Calculated results with some random noise added

formula & symmetry & case & theory & remark & result \\
\hline
α-quartz SiO2 & P3221 & one N atom in place of a host O atom next to Mg on the Si sublattice & approximate HSE06 & Mg_Si–N_O can rearrange into a lower defect; the host may rearrange around Mg_Si(0) & binding energy (positive if they attract) (Mg_Si(0) + N_O(0) → Mg_Si–N_O(0)) 2.68 eV \\
monoclinic HfO2 & P21/c & Ta at a Hf site next to an extra, interstitial N atom & approximate HSE06 & Ta_Hf–N_i(-2) can rearrange into a lower defect; Ta_Hf–N_i can rearrange into a lower defect; N_i(-3) can rearrange into a lower defect; the host may rearrange around N_i(-3); N_i can rearrange into a lower defect & fixed-charge binding energy (q = -2) 1.5 eV \\
silicon & - & interstitial Ca atoms with charge +2 & approximate HSE06 & - & rate-limiting migration barrier (in all three dimensions) 2.05 eV \\
monoclinic ZrO2 & - & C_O-Sc_Zr complex & approximate HSE06 & - & neutral binding energy 3.6 eV \\
C & Fd-3m & 1NN complex of P occupying one C site with a single C interstitial & approximate HSE06 & P_C–C_i(+1) is lower with its parts further apart & transition level above valence band (+2/+1) -0.59 eV \\
HfZrO4 & Pc & W on the Hf site next to the Zr vacancy, an ordered alloy & approximate HSE06 & a level of W_Hf–v_Zr may be missing & transition level above valence band (-3/-4) 4.16 eV \\
alpha-Al2O3 & R-3c & La on the Al sublattice immediately neighbouring the Si_Al substitutional defect & approximate HSE06 & - & +1/-1 thermodynamic level below the CBM 1.6 eV \\
monoclinic Ga2O3 & - & Ti in place of one Ga atom beside a Si_Ga substitution & approximate HSE06 & - & binding energy with the Fermi level at the host's own trapped hole's level -0.34 eV \\
2H-AlN & - & beryllium at an aluminum site paired with calcium on the aluminum site & approximate HSE06 & the host may rearrange around Be_Al–Ca_Al(+2); the host may rearrange around Be_Al–Ca_Al(+1) & transition level above valence band (+2/+1) -0.06 eV \\
SiC & - & +1 state of mobile interstitial W, 3C, unpaired electrons: 1 & approximate HSE06 & - & migration barrier (in all three dimensions) 1.83 eV \\
GaN & P63mc & Al_i^+1, wurtzite & approximate HSE06 & - & long-range migration barrier (within the (0 0 1) plane) 1.19 eV \\